Surrogate-model predictions

crystalline In3Ti on amorphous Al2O3, with 7 interfacial O atoms per nm²; ML-r2SCAN meta-GGA (remark: a learned potential made the glass); unrelaxed W_sep 2.42 J/m²
Pt3Y on amorphous ZrO2; ML-r2SCAN meta-GGA (remark: a learned potential made the glass); unrelaxed W_sep 2.55 J/m²
Ba3Sb on amorphous SiO2; ML-r2SCAN meta-GGA (remark: a learned potential made the glass); unrelaxed W_sep 2.63 J/m²
crystalline Pt3W on amorphous Al2O3, with 7 interfacial O atoms per nm²; ML-r2SCAN meta-GGA (remark: a learned potential made the glass); unrelaxed W_sep 1.91 J/m²
NbTi on amorphous HfO2; ML-r2SCAN meta-GGA (remark: a learned potential made the glass); unrelaxed W_sep 3.72 J/m²
crystalline Tl3W on amorphous Al2O3 with 4.5 O/nm² between them; ML-r2SCAN meta-GGA (remark: a learned potential made the glass); unrelaxed W_sep 1.69 J/m²
CaIn on amorphous HfO2; ML-r2SCAN meta-GGA (remark: a learned potential made the glass); unrelaxed W_sep 2.50 J/m²
crystalline HfTaN2 on amorphous HfO2, with 7 interfacial O atoms per nm²; ML-r2SCAN meta-GGA (remark: a learned potential made the glass); unrelaxed W_sep 5.05 J/m²
CdMo on amorphous ZrO2, with 4.5 interfacial O atoms per nm²; ML-r2SCAN meta-GGA (remark: a learned potential made the glass); unrelaxed W_sep 2.46 J/m²
MnRu on amorphous ZrO2, with 2 interfacial O atoms per nm²; ML-r2SCAN meta-GGA (remark: a learned potential made the glass); unrelaxed W_sep 2.44 J/m²
crystalline W3TaC4 on amorphous ZrO2; ML-r2SCAN meta-GGA (remark: a learned potential made the glass); unrelaxed W_sep 1.93 J/m²
crystalline RuV on amorphous ZrO2; ML-r2SCAN meta-GGA (remark: a learned potential made the glass); unrelaxed W_sep 3.32 J/m²
crystalline Sc3WN4 on amorphous HfO2 with 7 O/nm² between them; ML-r2SCAN meta-GGA (remark: a learned potential made the glass); unrelaxed W_sep 4.62 J/m²
largely disordered Zr3Cu on amorphous ZrO2; ML-r2SCAN meta-GGA (remark: a learned potential made the glass); unrelaxed W_sep 4.30 J/m²
crystalline Ti3Sb on amorphous ZrO2, with 2 interfacial O atoms per nm²; ML-r2SCAN meta-GGA (remark: a learned potential made the glass); unrelaxed W_sep 3.90 J/m²
crystalline Hf3Nb on amorphous SiO2; ML-r2SCAN meta-GGA (remark: a learned potential made the glass); unrelaxed W_sep 3.40 J/m²